Task: estimate the ML-r2SCAN result for a-Al25.3Si13O56.7N4.9 (remark: a learned potential made the glass).
Answer: formation energy -2.9 eV/atom

Task: estimate the ML-r2SCAN result for the Re2AsGe2 (100) surface (#83).
Answer: work function 4.9 eV

Q: What does ML-HSE06 give for an oxygen dopant on a phosphorus site in MgP2 (#92) (remark: further charges may be stable)?
A: The transition level above valence band (+1/0) is 1.0 eV.

Task: estimate the ML-r²SCAN+U result for La3SrO6 (#2).
Answer: formation energy -3.4 eV per atom

Q: What does ML-r2SCAN give for the ZrReGe (210) surface (#62)?
A: The adsorption energy of F by r2SCAN is -1.8 eV.

Task: estimate the ML-r²SCAN+U result for Cs3Mn4In6Fe3O22 (#2).
Answer: shear modulus 35 GPa

Q: What does ML-r2SCAN give for the ordered Hf0.5Zr0.5P (100) surface (#141)?
A: The surface energy is 0.9 J/m².

Q: What does ML-r²SCAN+rVV10 give for In3Cu3Ni4TeAu (#81)?
A: The shear modulus is 36 GPa.